Q: What does ML-r²SCAN give for the 1:2 ordered perovskite Ba<sub>3</sub>CaNb<sub>2</sub>O<sub>9</sub>(01-12) surface?
A: The surface energy σ is 0.92 J/m2.

Q: What does ML-r²SCAN+rVV10 give for the monoclinic Se<sub>8</sub>S(102) surface (P2/c, monoclinic)?
A: The surface energy σ is 0.19 J/m2.